1. BaLa on top of a-HfSiO₄, with 4.5 interfacial O atoms per nm²: ML-r2SCAN meta-GGA (remark: a learned potential made the glass) ideal work of separation with unrelaxed surfaces 2.57 J/m²
2. (011̄5)-oriented TiMn₂N₂ surface (space group R3̄m, rhombohedral): ML-r2SCAN meta-GGA electron work function 3.53 eV
3. bilayer CrSe2: ML-r2SCAN+rVV10 (remark: this method failed a lab check) energy per unit area required to separate the layers 0.441 J/m²
4. bilayer GeH: ML-r2SCAN+rVV10 (remark: this method failed a lab check) energy per unit area required to separate the layers 0.219 J/m²
5. Ca₂BiH (space group P4/nmm, tetragonal): ML-r2SCAN meta-GGA conduction-band effective mass 0.48 m_e
6. Sr₃NiTiO₆ (space group R3̄c, rhombohedral), for T = 300 K: ML-r2SCAN+U κ_lat without phonon-isotope scattering 3.6 W m-1 K-1
7. film of RuIn₃ (001) (P4₂/mnm) on CaSO₄ (010) (Cmcm): ML-r2SCAN+rVV10 with HSE06 band edges VBM of RuIn₃ relative to CaSO₄ 4.76 eV
8. CsYMgSe₃ (space group Imm2, orthorhombic): ML-r2SCAN+rVV10 effective mass of holes 0.98 m_e
9. a-Zr₅₇Ti₁₀N₃₃: ML-r2SCAN meta-GGA (remark: a learned potential made the glass) density (d) 6.26 g/cc
10. a-Si₀.₅Al₀.₄₂Sc₀.₀₈O₁.₀₆₅N₀.₄₅₇: ML-HSE06 hybrid DFT (remark: a learned potential made the glass) estimated band gap Eg including band-tail states 4.29 eV
11. Cs₆K₆Rb₂Cd₉Te₁₆ (space group P2₁/c, monoclinic), for T = 300 K: ML-r2SCAN+rVV10 κ_lat without phonon-isotope scattering 0.267 W m-1 K-1
12. CuSrVO4 (space group Cmcm), (111) surface, from the bulk band edges: ML-HSE06 hybrid DFT ionisation energy 5.50 eV
13. FrRb₃I₄ (space group Cmmm, orthorhombic): ML-HSE06 hybrid DFT estimated band-gap energy 4.78 eV
14. (0001)-oriented Ag₃Mg surface (space group P6₃/mmc, hexagonal): ML-RPBE energy of hydrogen adsorption with the revised Perdew–Burke–Ernzerhof (RPBE) functional 0.19 eV
15. Ba₂Si₃GeSb₂P₂ (space group R3̄m, rhombohedral): ML-r2SCAN meta-GGA estimated band-gap energy 0.00 eV
16. (112)-oriented Ni₂Mg₅ surface (space group I4/mmm, tetragonal): ML-r2SCAN meta-GGA surface energy γ 1.06 J/m²